Compound; Space group; System; Method; Defect formation energy E_form of a closely spaced antisite pair [eV]
cubic Cr7Co; Im-3m, no. 229; Co_Cr + Cr_Co antisite pair, charge: 0; ML-r2SCAN; -0.11
CaY5Mg4; P4/mmm; Ca and Y on each other's sites, charge: 0; ML-r2SCAN; 0.02
cubic Rh2CoAl; Fm-3m, no. 225; Al_Co + Co_Al antisite pair, charge: 0; ML-r2SCAN; 0.31
hexagonal NaHf15S7; P-6m2, no. 187; Hf_S + S_Hf antisite pair, charge: 0; ML-r2SCAN; 3.82